ML estimates for possibly hypothetical materials (not calculations):

According to ML-r2SCAN+rVV10, the Ru (10-11)/PtS2 monolayer contact has an unrelaxed interfacial cleavage energy of 2.52 J m⁻².
According to ML-r2SCAN+rVV10, the 1T-TaS2/α-In2Se3 monolayer (tetrahedral In down) contact has an unrelaxed interfacial cleavage energy of 0.25 J m⁻².
At the ML-r2SCAN+rVV10 level, the VN (100)/HfSe2 monolayer contact shows an unrelaxed interfacial cleavage energy of 0.64 J m⁻².
At the ML-r2SCAN+rVV10 level, the PdTe2/WSSe monolayer (Se side down) contact shows an unrelaxed interfacial cleavage energy of 0.29 J m⁻².
According to ML-r2SCAN+rVV10, the Au (110)/PdSe2 monolayer contact has an unrelaxed interfacial cleavage energy of 1.00 J m⁻².
At the ML-r2SCAN+rVV10 level, the NbS2/MoSSe monolayer (Se side down) contact shows an unrelaxed interfacial cleavage energy of 0.36 J m⁻².
According to ML-r2SCAN+rVV10, the Ti2CCl2/WSe2 monolayer contact has an unrelaxed interfacial cleavage energy of 0.29 J m⁻².
According to ML-r2SCAN+rVV10, the Zn (0001)/Bi2Se3 monolayer contact has an unrelaxed interfacial cleavage energy of 0.45 J m⁻².
At the ML-r2SCAN+rVV10 level, the Ru (11-20)/GaSe monolayer contact shows an unrelaxed interfacial cleavage energy of 1.56 J m⁻².
According to ML-r2SCAN+rVV10, the Au (111)/ZrSe2 monolayer contact has an unrelaxed interfacial cleavage energy of 0.65 J m⁻².
According to ML-r2SCAN+rVV10, the ZrC (100)/GeSe monolayer contact has an unrelaxed interfacial cleavage energy of 1.03 J m⁻².
According to ML-r2SCAN+rVV10, monolayer SnO on Pd(100) has an unrelaxed interfacial cleavage energy of 2.52 J m⁻².
At the ML-r2SCAN+rVV10 level, the Pd (111)/MoS2 monolayer contact shows an unrelaxed interfacial cleavage energy of 1.46 J m⁻².
At the ML-r2SCAN+rVV10 level, the Zn (0001)/SnS monolayer contact shows an unrelaxed interfacial cleavage energy of 0.54 J m⁻².
According to ML-r2SCAN+rVV10, the TaN (110)/SnS monolayer contact has an unrelaxed interfacial cleavage energy of 3.93 J m⁻².
At the ML-r2SCAN+rVV10 level, the HfSiS/WSSe monolayer (S side down) contact shows an unrelaxed interfacial cleavage energy of 0.29 J m⁻².